{"compound": "As3Cd3FrMg", "space_group": "Pmm2, No. 25", "method": "ML-r2SCAN+rVV10 shifted to the HSE06 gap", "refractive index at long wavelengths": 3.23}
{"compound": "Cd2O10Te2W", "space_group": "C2/c, No. 15", "method": "ML-r2SCAN shifted to the HSE06 gap", "refractive index at long wavelengths": 2.11}
{"compound": "FeO6Sc2Y", "space_group": "P-1, No. 2", "method": "ML-r2SCAN+U shifted to the HSE06 gap", "refractive index at long wavelengths": 2.04}
{"compound": "BaY2ZnCd4Sb2O14", "space_group": "P1", "method": "ML-r2SCAN shifted to the HSE06 gap", "refractive index at long wavelengths": 2.00}
{"compound": "TiSiAg2PtS4", "space_group": "I-4", "method": "ML-r2SCAN+rVV10 shifted to the HSE06 gap", "refractive index at long wavelengths": 3.06}
{"compound": "Ba2Ag2SSeBr2", "space_group": "P4mm", "method": "ML-r2SCAN shifted to the HSE06 gap", "refractive index at long wavelengths": 2.22}
{"compound": "C22Cl30N4O2", "space_group": "P-1", "method": "ML-r2SCAN+rVV10 shifted to the HSE06 gap", "refractive index at long wavelengths": 1.83}
{"compound": "Cs3HfLu3O8", "space_group": "P6_3/m, No. 176", "method": "ML-r2SCAN shifted to the HSE06 gap + spin-orbit coupling", "refractive index at long wavelengths": 1.88}
{"compound": "Bi3FeO7", "space_group": "P2_1, No. 4", "method": "ML-r2SCAN+U shifted to the HSE06 gap", "refractive index at long wavelengths": 2.58}
{"compound": "InNaSn2", "space_group": "P2_12_12_1, No. 19", "method": "ML-r2SCAN shifted to the HSE06 gap", "refractive index at long wavelengths": 4.74}
{"compound": "Ba3O4Se18V6Zr2", "space_group": "P2_1/c, No. 14", "method": "ML-r2SCAN shifted to the HSE06 gap", "refractive index at long wavelengths": 2.87}
{"compound": "Cl4InTl2", "space_group": "C2/c, No. 15", "method": "ML-r2SCAN+U shifted to the HSE06 gap", "refractive index at long wavelengths": 2.05}
{"compound": "AgBiSe4Zr", "space_group": "Imma, No. 74", "method": "ML-r2SCAN shifted to the HSE06 gap", "refractive index at long wavelengths": 3.31}
{"compound": "Cs2Si(MnO3)2", "space_group": "R-3m", "method": "ML-r2SCAN shifted to the HSE06 gap", "refractive index at long wavelengths": 1.86}
{"compound": "AgCu(NH3)4(OCN)3", "space_group": "C2/m, No. 12", "method": "ML-r2SCAN+rVV10 shifted to the HSE06 gap", "refractive index at long wavelengths": 1.69}
{"compound": "Br7CsSb2", "space_group": "P-1, No. 2", "method": "ML-r2SCAN+rVV10 shifted to the HSE06 gap", "refractive index at long wavelengths": 2.16}